Estimated by a model fitted to DFT

ML-predicted HSE06 gives a Ta_C substitution next to a K_i interstitial in 4H-SiC in P63mc a binding energy (positive if they attract) (Ta_C(-1) + K_i(+1) → Ta_C–K_i(0)) of 1 eV.
ML-estimated HSE06 predicts that the Lu-on-Hf substitution directly beside a single N interstitial in monoclinic HfO2 (remark: shallow levels aren't counted) has a ε(+2/+1) − E_V of 1.25 eV.
ML-estimated HSE06 gives W on the Al sublattice in the first coordination shell of substitutional Nb on the Al site in α-Al2O3 in R-3c (remark: shallow levels aren't counted) a E(+4/+3) − E_VBM of 2.48 eV.
ML-estimated HSE06 predicts that a single Na interstitial with an empty Si lattice site as its nearest neighbour in diamond cubic Si in Fd-3m has a binding energy, neutral complex from neutral partners of 1.45 eV.